All results below come from a machine-learned surrogate that estimates what the named method would give; none is a calculation or measurement. Some random noise has been added.

For a system consisting of Zn on Ge's site next to interstitial Fe in diamond-cubic Ge (Fd-3m), the surrogate hybrid DFT (HSE06) complex binding energy (positive = bound) for neutral pair from neutral constituents is 1.4 eV.
Surrogate DFT (r2SCAN) energy of segregation (dopant at the optimal interface site minus dopant in the semiconductor) for the Zr5Si3/silicon(111) heterointerface hosting interstitial vanadium (remark: an idealized interface): -3.1 eV.
With exchange and correlation described by surrogate hybrid DFT (HSE06), the binding energy (positive means attraction) for neutral defects for the O–In complex (O$_\text{i}$–In$_\text{Ge}$) in zinc blende Si$_{0.5}$Ge$_{0.5}$ (long-range-ordered alloy) is about 0.3 eV.
The surrogate DFT (r2SCAN) functional places the segregation energy for an extra Zn atom between lattice sites at an interface site in the niobium-germanium (A15)/germanium(111) stack (remark: an idealized interface) at about -1.6 eV.
For the complex formed by Y on a lattice site and Al in an interstitial position in silicon-I, the surrogate hybrid DFT (HSE06) binding energy (positive if they attract) (between neutral defects) is 2.5 eV.
In the surrogate hybrid DFT (HSE06) description of Cl on S's site next to interstitial Sc in zinc-blende ZnS (F-43m), the binding energy E$_{b}$ (positive means attraction) for neutral defects is 0.4 eV.
The short answer is that the surrogate hybrid DFT (HSE06) binding energy (positive if they attract) (between neutral defects) for Ga on Zn's site next to interstitial Co in wurtzite ZnO (P63mc) is 0.6 eV.
Q: What is the surrogate DFT (r2SCAN) bulk-to-interface transfer energy (dopant energy at the best interface site minus that in the semiconductor) for an interstitial Ru atom at the boundary between germanium(111) and a film of platinum digermanide (remark: an idealized interface)? A: about -2.5 eV.
Our surrogate hybrid DFT (HSE06) estimate of the trap binding energy (last interstitial only, all species neutral, positive if trapped) for Li at an interstitial site added to the BV complex in diamond-cubic germanium is 1.84 eV.
Using surrogate hybrid DFT (HSE06), we find that the binding energy of the complex (neutral pair from neutral constituents, isolated defects minus complex) for the Br_Ge–Ru_i pair in α-germanium is 2.4 eV.
For a system consisting of α-Ge containing the Mn interstitial attached to a dopant-vacancy complex of composition P3V, the surrogate hybrid DFT (HSE06) capture energy (drop in energy on adding one neutral interstitial to the neutral cluster) is 4.0 eV.
We report the surrogate hybrid DFT (HSE06) binding energy (positive if they attract) (between neutral defects) for the complex formed by silver on a lattice site and the vanadium interstitial in diamond cubic Si (Fd-3m, No. 227) as 2.1 eV.
The surrogate hybrid DFT (HSE06) data give the total binding energy for a single Mg3PV defect in germanium (remark: all defects neutral) as about 4.50 eV.
The value we adopt for the surrogate DFT (r2SCAN) film-substrate work of separation (including relaxation, with the impurity remaining on the surface where it is more stable) of the molybdenum(110)/zirconium nitride (110) (rock salt structure) interface with B at 6.8 atoms per nm² (remark: not checked against measurements) is 3.95 J/m^2.
The E_bind for neutral defects (> 0 is attractive) for a Pd–Pd defect pair (Pd_{Si}–Pd_{Si}) in diamond cubic silicon, according to surrogate hybrid DFT (HSE06), is 0.6 eV.
For a titanium interstitial neighboring yttrium replacing silicon (Ti_i–Y_Si) in hafnon (hafnium(IV) silicate), surrogate hybrid DFT (HSE06) gives the binding energy (positive if they attract) (between neutral defects) as about 7.5 eV.
Going by surrogate hybrid DFT (HSE06), the Eb (positive means attraction) for neutral defects for substitutional Se paired with substitutional Mg in Si should be 2.75 eV.
For an interstitial Mo atom at the silicon(111) face beneath a layer of TiCr2 (relaxed from COD 1525361) (remark: an idealized interface), we find the surrogate DFT (r2SCAN) dopant segregation energy (positive if the dopant prefers the semiconductor interior to every interface site) to be -2.5 eV.
